Surrogate-model predictions

- wurtzite GaN, Cu interstitial beside substitutional Zn on the Ga sublattice: ML-predicted HSE06 (remark: shallow levels aren't counted) ε(+1/0) referenced to the valence band edge 1.21 eV
- β-Ga2O3 [C2/m], complex of substitutional B on the Ga sublattice and Nb on the Ga site: surrogate HSE06 (remark: shallow levels aren't counted) ε(+2/+1) referenced to the valence band edge 2.88 eV
- monoclinic HfO2, nearest-neighbor pair of an extra, interstitial sodium atom and a Sc_Hf substitution: estimated HSE06 (remark: shallow levels aren't counted) 0/-1 ionization level above the VBM 5.69 eV